Output of a DFT surrogate for possibly hypothetical materials (not calculations).

ML-r2SCAN predicts that SnLi2GeS4 (Pmn21) has a clamped-ion dielectric permittivity ε(∞) of 6.00.
ML-r²SCAN+U and HSE06 gives VCe2AlO6 (P2/m) a clamped-ion dielectric permittivity ε(∞) of 4.76.
ML-r2SCAN gives CaAl2SiF12 (R-3) a r2SCAN-calculated ε_inf of 1.89.
ML-HSE06, on the structure from r²SCAN+rVV10 gives K2SeO3 (P-3) an ion-clamped dielectric constant from the HSE06 hybrid functional of 2.51.